Estimates, from a fitted model

Columns: ML-estimated stiffness coefficient C13 [gigapascals]; ML-estimated bulk modulus [GPa]
Ti3N4 (trititanium tetranitride) is 150, 252
CsSe2Y is 23, 38.8
ClInO is 18, 37.2
C2GeTi2 is 100, 174
SrTiTe2O7 is 27, 55
AsAu5Co2Hg is 110, 127
CuMgSe2 is 48, 59
Zn1.8Si0.2 is 54, 79
Ti0.8Zr0.2 is 70, 98
GeO4Ti is 160, 215
CDy3N2V3 is 90, 143
Ce0.8Pr0.2 is 12, 22.9
W2N (ditungsten nitride) is 270, 382
SiGe1.6Sb0.4Mo5 is 150, 223
B2GaMo5 is 180, 264
CeIn5N is 40, 62